Learned estimates of DFT results

[ML-r2SCAN meta-GGA] DyAu2Al2 (space group P4/nmm): formation energy per atom including spin-orbit coupling = -0.81 eV/atom
[ML-r2SCAN meta-GGA] TiInSnSb (space group #217): Im ε_inter at ħω = 1.25 eV = 34.6
[ML-HSE06 hybrid DFT] Li5NbO4 (space group #62): αel = 11.3 Å³ per formula unit
[ML-r2SCAN meta-GGA] Y2LaP3 (space group #139): optical absorption per unit volume of a small spherical particle in water between 700 and 1350 nm = 4.47 μm²/μm³
[ML-r2SCAN meta-GGA] Gd4Tm4Sn4O19 (space group #115), at T = 300 K: κ_lat (c axis) = 1.92 W/m·K
[ML-r2SCAN+rVV10] Ba3Sr3Co2N6 (space group #166): maximum local moment m_max = 1.89 μB
[ML-r2SCAN meta-GGA] In4Cu2TeSeS6 (space group #187): maximum local moment m_max = 0.240 μB
[ML-r2SCAN meta-GGA] CdB4P4S (space group #160), at T = 300 K: phonon thermal conductivity (κph) = 30.5 W/m·K
[ML-r2SCAN+rVV10] C28H30N4O14S2 (space group P-1): 12 component of the elastic stiffness tensor in Voigt notation = 13 GPa
[ML-HSE06 + spin-orbit coupling] GaAs/In0.4375Ga0.5625As0.75Sb0.25 heterostructure, (110) orientation, at the in-plane lattice constant of In0.9375Al0.0625As: predicted bandgap of In0.4375Ga0.5625As0.75Sb0.25 = 0.251 eV
[ML-r2SCAN meta-GGA] Au8Pt2Al (space group #12): CIE 1976 lightness = 81.5
[ML-r2SCAN meta-GGA] YGa4In5 (space group P4/mmm): solar absorptance of an opaque sample = 16.6 %